Surrogate-model predictions

{"formula": "Ni₃Se₂(101̄1) on 1T'-MoTe₂(001)", "xc": "estimated r2SCAN+rVV10", "work of separation (WoS) [J/m2]": 0.5}
{"formula": "Os(101̄1) on Zr₂N₂S(0001)", "xc": "estimated r2SCAN+rVV10", "remark": "this method failed a lab check: work of separation", "work of separation (WoS) [J/m2]": 2.8}
{"formula": "LuTaO₄(010) on Bi₂O₂Se(101)", "xc": "estimated r2SCAN+rVV10", "work of separation (WoS) [J/m2]": 0.4}
{"formula": "Pd₃S(001) on CaZn₂P₂(0001)", "xc": "estimated r2SCAN+rVV10", "remark": "this method failed a lab check: work of separation", "work of separation (WoS) [J/m2]": 2}
{"formula": "Hf(0001)/anti-rutile-type Ti₂N(111) stack", "xc": "estimated r2SCAN+rVV10", "remark": "this method has passed no lab check, and failed one on pairs that react", "interfacial cleavage energy [J/m2]": 3.6}
{"formula": "Ag(001)/δ-MoN-type MoN(0001) stack", "xc": "estimated r2SCAN+rVV10", "remark": "this method has passed no lab check, and failed one on pairs that react", "interfacial cleavage energy [J/m2]": 1.9}
{"formula": "Ac(100) on SrHBr(001)", "xc": "estimated r2SCAN+rVV10", "remark": "this method failed a lab check: work of separation", "work of separation (WoS) [J/m2]": 0.4}
{"formula": "AlB₂(0001) on Nd₂O₂Se(0001)", "xc": "estimated r2SCAN+rVV10", "remark": "this method failed a lab check: work of separation", "work of separation (WoS) [J/m2]": 1.3}